# Properties predicted by machine learning for known or invented materials (not first-principles results)

ML-r2SCAN with hybrid band edges run on amorphous Be0.9Lu0.1O0.64N0.27 on 4H-SiC (remark: a learned potential made the glass; this method failed a lab check) finished: conduction band discontinuity ΔEc (positive if higher in Be₀.₉Lu₀.₁O₀.₆₄N₀.₂₇) = 1.3 eV
ML-r2SCAN with hybrid band edges run on GaSb/Mg₂Y₂O₅ interface (remark: a learned potential made the glass; this method failed a lab check) finished: conduction band discontinuity ΔEc (positive if higher in Mg₂Y₂O₅) = 2.1 eV
ML-r2SCAN with hybrid band edges run on Si/Ba₂La₂O₅ interface (remark: a learned potential made the glass; this method failed a lab check) finished: conduction band discontinuity ΔEc (positive if higher in Ba₂La₂O₅) = 1.1 eV
ML-r2SCAN with hybrid band edges run on amorphous La0.6Lu0.4O1.5 on GaN (remark: a learned potential made the glass; this method failed a lab check) finished: conduction band discontinuity ΔEc (positive if higher in La₀.₆Lu₀.₄O₁.₅) = 1.6 eV